Surrogate-model predictions

With surrogate r2SCAN+rVV10, we obtain for hexagonal Nb2GaC(0001) on Chevrel-phase Mo3Te4(11-20) a work of separation of 2.2 J m-2. Calculations on P63/mmc MoS2(0001) on I-42d ZnGeAs2(101) with surrogate r2SCAN+rVV10 yield a work of separation of 0.2 J m-2. With surrogate r2SCAN+rVV10, we obtain for tetragonal Zr5Te4(100) on cubic K2SiF6(110) (remark: this method failed a lab check: work of separation) a work of separation of 0.3 J m-2. With surrogate r2SCAN+rVV10, we obtain for palmierite-type Ba3P2O8(0001) on rhombohedral AgScO2(0001) a work of separation of 1.1 J m-2. With surrogate r2SCAN+rVV10, we obtain for rhombohedral BaSnF6(01-12) on orthorhombic K2PtS2(001) a work of separation of 0.4 J m-2. With surrogate r2SCAN+rVV10, we obtain for full-Heusler Co2MnSn(100) on body-centered cubic Na(111) a work of separation of 1.6 J m-2. Calculations on tetragonal ZrSiSe(001) on cubic PbTe(100) with surrogate r2SCAN+rVV10 (remark: this method failed a lab check: work of separation) yield a work of separation of 0.3 J m-2. Calculations on Re(0001) on LiGaO2(100) (β-NaFeO2 structure) with surrogate r2SCAN+rVV10 (remark: this method failed a lab check: a work of adhesion's change between two substrates) yield a work of separation of 2 J m-2. With surrogate r2SCAN+rVV10, we obtain for hexagonal NbSe2(0001) on cubic MgPd(110) a work of separation of 1.6 J m-2. With surrogate r2SCAN+rVV10, we obtain for cubic LaMg(110) on SiO2(100) (P41212) (remark: this method failed a lab check: work of separation) a work of separation of 3.1 J m-2. With surrogate r2SCAN+rVV10, we obtain for monoclinic Ni5Ge3(110) on face-centered cubic Pd(100) a work of separation of 3.8 J m-2. With surrogate r2SCAN+rVV10, we obtain for cubic ScAl3(100) on hexagonal WSe2(0001) (remark: this method failed a lab check: work of separation) a work of separation of 0.5 J m-2. Calculations on Pm-3m ScPd3(110) on Cmce CoGe2(110) with surrogate r2SCAN+rVV10 yield a work of separation of 3.2 J m-2. With surrogate r2SCAN+rVV10, we obtain for orthorhombic CrB(010) on CsCl-type TbMg(100) a work of separation of 3.8 J m-2. Calculations on P63/mmc Hf(0001) on P-3m1 CaCd2Sb2(01-11) with surrogate r2SCAN+rVV10 (remark: this method failed a lab check: work of separation) yield a work of separation of 2 J m-2. With surrogate r2SCAN+rVV10, we obtain for Co2Si-type Ni2Ge(100) on rhombohedral BaTiF6(10-10) (remark: this method failed a lab check: work of separation) a work of separation of 0.5 J m-2.